Formula & Space group & Theory & Conduction spin splitting coefficient α [eV Å] \\
\hline
Na2AlF5 & Cmcm, no. 63 & ML-r2SCAN with spin–orbit coupling & 0.000 \\
C4H7N5O2 & P21/c & ML-r2SCAN with spin–orbit coupling & 0.000 \\
CuRbSe2S2 & P21/m, no. 11 & ML-r2SCAN with spin–orbit coupling & 0.000 \\
Cs2HgSnS4 & C2/c, no. 15 & ML-r2SCAN with spin–orbit coupling & 0.000 \\
AgSb3O5 & C2/m & ML-r2SCAN with spin–orbit coupling & 0.000 \\
C18H17Cl2NO5 & P1 & ML-r2SCAN with spin–orbit coupling & 0.048 \\
La2BiCuS5 & Pnma, no. 62 & ML-r2SCAN with spin–orbit coupling & 0.000 \\
Rb2Ba3Zr3I2Cl18F12 & P-1, no. 2 & ML-r2SCAN with spin–orbit coupling & 0.000 \\
Rb2CeTe3O12 & R-3m & ML-r2SCAN with spin–orbit coupling & 0.000 \\
RaFeNaF6 & Cm & ML-r2SCAN with spin–orbit coupling & 0.066 \\
LaTeO4F & C2/m & ML-r2SCAN with spin–orbit coupling & 0.000 \\
Ca7Sn7BiAsO19 & C2/c, no. 15 & ML-r2SCAN with spin–orbit coupling & 0.000 \\
Lu3Tl2Cd2B3O12 & P-1, no. 2 & ML-r2SCAN with spin–orbit coupling & 0.000 \\
Ag2Sc2TiSe6 & P-31m, no. 162 & ML-r2SCAN with spin–orbit coupling & 0.000 \\
Sr2Mg2Sb3 & C2/m, no. 12 & ML-r2SCAN with spin–orbit coupling & 0.000 \\
PtH2Cl6 & C2/c, no. 15 & ML-r2SCAN with spin–orbit coupling & 0.000 \\
K2CaCl2F2 & I4/mmm, no. 139 & ML-r2SCAN with spin–orbit coupling & 0.000 \\
Ca2CdSb2 & P21/c, no. 14 & ML-r2SCAN with spin–orbit coupling & 0.000 \\
RuW3Se4O20 & Cc, no. 9 & ML-r2SCAN with spin–orbit coupling & 0.138 \\
C8H18Br2O9 & P2/c, no. 13 & ML-r2SCAN with spin–orbit coupling & 0.000 \\
Zn2InAsTe2 & P3m1, no. 156 & ML-r2SCAN with spin–orbit coupling & 0.319 \\
K3LiGe2Se6 & C2/m, no. 12 & ML-r2SCAN with spin–orbit coupling & 0.000 \\
Ba2AgMnS2F2 & P-4m2, no. 115 & ML-r2SCAN with spin–orbit coupling & 0.075 \\
Ge4O7 & P21/c & ML-r2SCAN with spin–orbit coupling & 0.000 \\
C4H6SbN3O5 & Pnma, no. 62 & ML-r2SCAN with spin–orbit coupling & 0.000 \\
KNaSnF6 & Pnma, no. 62 & ML-r2SCAN with spin–orbit coupling & 0.000 \\
SrLaF5 & P4/mmm, no. 123 & ML-r2SCAN with spin–orbit coupling & 0.000 \\
CsSrP & Pnma & ML-r2SCAN with spin–orbit coupling & 0.000 \\
Bi(SO4)F & Pnma, no. 62 & ML-r2SCAN with spin–orbit coupling & 0.000 \\
KLi2VSe4 & I-42m, no. 121 & ML-r2SCAN with spin–orbit coupling & 0.070 \\
RbZrAgSn2Hg2Se5 & R-3m, no. 166 & ML-r2SCAN with spin–orbit coupling & 0.000 \\
RbNaMgH4 & P21/m & ML-r2SCAN with spin–orbit coupling & 0.000 \\